Estimated by a model fitted to DFT

With ML-estimated HSE06, we obtain for N on P's site next to interstitial vanadium (V, which isn't a vacancy) in zinc-blende GaP in F-43m a binding energy (positive if they attract) (N_P(0) + vanadium_i(0) + e⁻ → N_P–vanadium_i(-1)) of 0.65 eV.
With ML-HSE06, we obtain for Li on the Ti site paired with a missing Ti atom in anatase TiO2 a Fermi-level-dependent binding energy at the host's own trapped hole's level of 1.04 eV.
Calculations on the nearest-neighbour pair of Cu at an interstitial site and a single Co interstitial in sphalerite (ZnS) with ML-estimated HSE06 yield a pair binding energy (Co_i(+1) + Cu_i(-1) → Co_i–Cu_i(0)) of 1.05 eV.
Calculations on the first-neighbour pair formed by substitutional N on the Al site and the C interstitial in wurtzite AlN with estimated HSE06 yield a fixed-charge binding energy (q = -3) of 3.47 eV.
Calculations on the Sc_Hf-N_i pair in polar orthorhombic HfO2 with ML-HSE06 yield a binding energy (positive if they attract) (Fermi level at mid-gap) of -0.06 eV.
Calculations on the Ge_Ga-Te_O complex in β-Ga2O3 with surrogate HSE06 yield an association energy for Ge_Ga(+1) + Te_O(0) → Ge_Ga–Te_O(+1) of 0.01 eV.
Calculations on Ta at a site normally held by Hf paired with Cu occupying one Zr site at nearest-neighbour distance in Hf0.5Zr0.5O2 in hafnia's polar orthorhombic form, with Hf and Zr in alternate (001) planes with ML-estimated HSE06 yield a charge-conserving binding energy for Cu_Zr(+1) + Ta_Hf(+1) → Cu_Zr–Ta_Hf(+2) of 0.15 eV.
Calculations on the K_i defect immediately neighbouring the Li-on-Al substitution in θ-Al2O3 with estimated HSE06 yield a neutral-state association energy of 6.69 eV.